ML-r2SCAN+rVV10 gives amorphous C63Si28H9 at 2.290 g/cm³ (remark: a learned potential made the glass; the potential biases the coordination) a mean coordination number of 3.5.
ML-r2SCAN meta-GGA gives CaSc3Ge2Pd6 [Immm] a vibrational free energy at 298 K of -34 meV/atom.